Compound  Space group  Functional  Estimated electronic band gap [eV]
Li3EuCa2Bi3  Amm2  ML-HSE06  0.63
Ca2SnSe3  Immm  ML-HSE06  1.70
La2YO4Br  #123  ML-HSE06  4.77
Fe6Co9Ge2P  #65  ML-HSE06  0.00
La4NSe2S  #10  ML-HSE06+D3  0.00
SrSbO2I  #63  ML-HSE06  3.72
PuS2Br2  #12  ML-HSE06  1.45
Cu3TaNbO8  P1  ML-HSE06  3.29
In2GeBr6  R3  ML-HSE06+D3  2.75
CdFe2S4  #190  ML-HSE06  1.77
GaMo4Se8  F-43m  ML-DD-RSH-CAM with spin-orbit coupling  1.00
BeRu2O4  #62  ML-HSE06  1.15
Ba3La2Al2O3  #155  ML-HSE06  0.00
Ag6GePd4O13  Imma  ML-HSE06  1.09
MgGeN2 (magnesium germanium nitride)  #65  ML-HSE06  3.36
CH7F5P4Ge  Pnma  ML-HSE06  4.85